Estimates for ideal, clean interfaces

- orthorhombic zirconium monosilicide (010)/hexagonal Zr5Al3C(10-10) interface: ML-estimated r2SCAN+rVV10 ideal work of separation 3.21 J/m^2
- cubic YIr2(111)/hcp thallium(0001) interface: ML-estimated r2SCAN+rVV10 ideal work of separation 2.3 J/m^2
- hexagonal YCu5(0001)/trigonal MgBe2N2(0001) interface: ML-estimated r2SCAN+rVV10 (remark: this method failed a lab check: work of separation) ideal work of separation 1.69 J/m^2
- hexagonal Ti2GaC(0001)/orthorhombic calcium zirconate (100) interface: ML-estimated r2SCAN+rVV10 (remark: this method failed a lab check: work of separation) ideal work of separation 2.56 J/m^2
- orthorhombic dimolybdenum carbide (101)/L21 Co2FeAl(111) interface: ML-estimated r2SCAN+rVV10 ideal work of separation 4.74 J/m^2
- cubic barium magnesium tungstate (110)/orthorhombic magnesium heptaboride (010) interface: ML-estimated r2SCAN+rVV10 ideal work of separation 2.29 J/m^2
- rock-salt magnesium oxide (100)/monoclinic bismuth diselenide (100) interface: ML-estimated r2SCAN+rVV10 ideal work of separation 0.42 J/m^2
- bcc tantalum(111)/β-YSF(0001) interface: ML-estimated r2SCAN+rVV10 (remark: this method failed a lab check: work of separation) ideal work of separation 1.41 J/m^2
- orthorhombic zinc orthostannate (100) [spinel (110)]/cubic HfPdSn(110) interface: ML-estimated r2SCAN+rVV10 ideal work of separation 2.62 J/m^2
- rhombohedral LaCuO3(11-20)/tetragonal VNi3(101) interface: ML-estimated r2SCAN+rVV10 ideal work of separation 4.97 J/m^2
- trigonal germanium dioxide (10-11)/cubic cesium tellurium chloride (100) interface: ML-estimated r2SCAN+rVV10 ideal work of separation 0.28 J/m^2
- L12 NbIr3(111)/monoclinic tantalum pentoxide (100) interface: ML-estimated r2SCAN+rVV10 (remark: this method failed a lab check: work of separation) ideal work of separation 2.07 J/m^2